Surrogate-model predictions

Within ML-predicted HSE06, the W-W pair (W(Hf)–W(Hf)) in HfO₂ (Pca2₁) (remark: shallow levels aren't counted) is found to have a (3+/4+) CTL above the VBM of 2.66 eV.

Within ML-HSE06, As on O's site next to Y on Zr's site in HfZrO4 (Pc) (an ordered alloy) is found to have a binding energy of the complex for (As(O)–Y(Zr))²⁻ from As(O)⁻ + Y(Zr)⁻ (positive = bound) of -0.2 eV.